Surrogate-model predictions

SiC, Nb substituting Si and migrating via a Si vacancy carrying total charge +1, 4H by ML-estimated HSE06 => energy barrier for diffusion (excluding formation) 5.96 eV